ML estimates for possibly hypothetical materials (not first-principles results)

Calculations on tetragonal MoO2(100) on top of tetragonal Ca4Bi2O(001) with ML-r2SCAN+rVV10 with HSE06 band edges (remark: this method failed a lab check) yield an electron Schottky barrier of 1.5 eV. With ML-HSE06 + spin-orbit coupling, we obtain for the junction between In0.875Ga0.125As0.3125P0.6875 and In0.1875Al0.8125As0.6875Sb0.3125, (001) orientation, at the in-plane lattice constant of InP (remark: this method failed a lab check) a valence band offset ΔE_v (positive if lower in In0.1875Al0.8125As0.6875Sb0.3125) of -0.2 eV. With ML-r2SCAN+rVV10, we obtain for Cu(111)/YF3(001) (β-YF3 structure) (remark: this method failed a lab check) a work of separation (WoS) of 0.6 J m-2. Calculations on V_O in rhombohedral La6TeO12 (R-3, No. 148) (at the chemical potential limit most favorable to the defect) with ML-r2SCAN with HSE06 band edges (remark: further charges may be stable) yield an E_form (E_F at midgap) of 1.5 eV. Calculations on cubic YBiF6 (Fm-3m, No. 225) with ML-r2SCAN yield a shear modulus G of 23 GPa. With ML-r2SCAN, we obtain for triclinic BaSc8Ho2Se8 (P-1, No. 2) (remark: 4f levels left out) a predicted band gap of 0.0 eV. Calculations on monoclinic PbGaTaO5 (P2_1, No. 4) with ML-r2SCAN yield a conduction-band effective mass of 1.1 m_0. Calculations on amorphous B0.871N0.129:H (15 at.% H, 2.651 g/cc) with ML-r2SCAN (remark: a learned potential made the glass) yield a total dielectric constant (electronic + ionic) of 14.